{"compound": "Ti4V2O", "space_group": "Fd-3m", "system": "neutral V vacancy, V-rich", "method": "ML-r2SCAN", "energy of formation [eV]": 2.0}